Estimates from a network trained on simulations for materials that may not exist (not simulated directly).

β-Al<sub>1.25</sub>In<sub>0.5</sub>Ga<sub>0.25</sub>O<sub>3</sub>/β-Al<sub>1.5</sub>In<sub>0.5</sub>O<sub>3</sub> interface, coherently strained to (010)-oriented β-Ga<sub>2</sub>O<sub>3</sub> by an ML model of a dielectric-dependent hybrid + spin-orbit coupling (remark: this method failed a lab check) => valence band offset E<sub>v</sub>(first layer) − E<sub>v</sub>(second layer) 0.1 eV